# Approximate values from a learned model (not first-principles results)

Compound  Symmetry  Method  Elastic constant (C66) [GPa]
Ir2MgP  #63  ML-DFT-r2SCAN  81